Values estimated by a neural network for materials that may not exist (not simulated directly).

* Ra6ThO8 in Fm-3m, (110) surface, from the bulk band edges: ML-hybrid DFT (HSE06) E_vac − E_VBM 3.5 eV
* Li2RuTaO6 in Pc, (010) surface, from the bulk band edges: ML-hybrid DFT (HSE06) E_vac − E_VBM 7.7 eV
* (01-14) trigonal BeAl2C2 surface in P-3m1, #164, from the bulk band edges: ML-DFT (r2SCAN) E_vac − E_VBM 4.3 eV
* (110) orthorhombic TlCoUS3 surface in Cmcm, #63, from the bulk band edges: ML-r²SCAN+rVV10 E_vac − E_VBM 4.6 eV
* (10-10) hexagonal ErScO3 surface in P6_3/mmc, #194, from the bulk band edges: ML-hybrid DFT (HSE06) (remark: 4f levels left out) E_vac − E_VBM 6.5 eV
* (10-2) monoclinic RaCaVO(AsO4)2 surface in P2_1/c, #14, from the bulk band edges: ML-hybrid DFT (HSE06) E_vac − E_VBM 6.9 eV
* (10-1) monoclinic Li6TeO6 surface in P2/m, #10, from the bulk band edges: ML-hybrid DFT (HSE06) E_vac − E_VBM 6.6 eV
* (001) orthorhombic KY2CuSe4 surface in Cmcm, #63, from the bulk band edges: ML-hybrid DFT (HSE06) E_vac − E_VBM 5.2 eV